1. Cu4MoAs3Ir3O18 (Cmcm): ML-r²SCAN+U r.m.s. Fermi speed 1.22 ×10⁵ m/s